Output of a DFT surrogate for known or invented materials (not simulated directly)

orthorhombic MnBe3Ni2O6 (Fdd2); ML-DD-r²SCANH; predicted VBM–CBM gap: 4.21 eV
AgSnTe2 (P4/mmm); ML-hybrid DFT (HSE06); predicted VBM–CBM gap: 0.00 eV
tetragonal CuInGeS4 (P-4m2); ML-DD-r²SCANH with spin-orbit coupling; predicted VBM–CBM gap: 2.26 eV
triclinic Al6Ga2SbAs7 (P-1); ML-HSE06 with spin-orbit coupling; predicted VBM–CBM gap: 1.67 eV
NiMn5O8 (P2/c); ML-hybrid DFT (HSE06); predicted VBM–CBM gap: 1.63 eV
Th6NCl15 (Im-3m); ML-hybrid DFT (HSE06); predicted VBM–CBM gap: 0.24 eV
rhombohedral Na3KBa3Zn4Sn4Te17 (R3m); ML-hybrid DFT (HSE06); predicted VBM–CBM gap: 0.83 eV
cubic GeCl2 (F-43m); ML-hybrid DFT (HSE06); predicted VBM–CBM gap: 4.28 eV
C10H10VO5Mo (P-1); ML-hybrid DFT (HSE06); predicted VBM–CBM gap: 3.09 eV
rhombohedral AcGaO3 (R-3c); ML-hybrid DFT (HSE06); predicted VBM–CBM gap: 5.08 eV
triclinic C11H5AuCl2F5N (P-1); ML-hybrid DFT (HSE06); predicted VBM–CBM gap: 3.14 eV
PbMg7Hg8O16 (C2/m); ML-hybrid DFT (HSE06); predicted VBM–CBM gap: 1.99 eV
tetragonal NaRbY2Te4 (I-42m); ML-DD-r²SCANH with spin-orbit coupling; predicted VBM–CBM gap: 2.24 eV
monoclinic Zr2PdPtSn2 (P21); ML-hybrid DFT (HSE06); predicted VBM–CBM gap: 0.80 eV
C16H20CuN14 (P-1); ML-hybrid DFT (HSE06); predicted VBM–CBM gap: 3.58 eV
orthorhombic AcScS3 (Pnma); ML-hybrid DFT (HSE06); predicted VBM–CBM gap: 2.79 eV
monoclinic La2CuPdO6 (P21/c); ML-hybrid DFT (HSE06); predicted VBM–CBM gap: 1.96 eV
tetragonal SrCuS2 (P4/nmm); ML-hybrid DFT (HSE06); predicted VBM–CBM gap: 0.00 eV
rhombohedral Os4Te3Se2S3 (R3); ML-hybrid DFT (HSE06); predicted VBM–CBM gap: 0.59 eV
tetragonal MnSnO4 (I-4m2); ML-hybrid DFT (HSE06); predicted VBM–CBM gap: 1.74 eV
cubic Nb6PtCu (Pm-3); ML-hybrid DFT (HSE06); predicted VBM–CBM gap: 0.00 eV
monoclinic Cs2Pt(WO4)2·6H2O (P21/c); ML-hybrid DFT (HSE06); predicted VBM–CBM gap: 4.42 eV
Fr2KAs (Amm2); ML-hybrid DFT (HSE06); predicted VBM–CBM gap: 0.36 eV
monoclinic Li8H8N2O4S2 (P21/c); ML-hybrid DFT (HSE06); predicted VBM–CBM gap: 4.84 eV